Approximate values from a learned model for materials that may not exist (not calculations)

crystal, space group, case, theory, remark, result
monoclinic GdSnF5, "C2/c, no. 15", -, ML-r²SCAN+U, -, modulus of rigidity 22.6 GPa
Al(001) on LaScO3(100) (orthorhombic perovskite structure), -, -, ML-r²SCAN+rVV10 with HSE06 band edges, -, electron Schottky barrier 1.67 eV
rhombohedral AlSiTe3, "R-3, no. 148", -, "ML-r²SCAN, quasi-harmonic to first order", -, r2SCAN-calculated average linear thermal expansivity at room temperature 11.7 ppm/K
spinel Lu2MgSe4, -, Ti replacing Lu (Ti_Lu), ML-HSE06, further charges may be stable, transition level ε(0/+) measured from the VBM 0.93 eV